Surrogate-model predictions

Task: estimate the estimated r²SCAN+rVV10 result for a MoC(10-10) [P-6m2]/NbRh3(110) [Pm-3m] stack.
Answer: work of separation 4.97 J/m²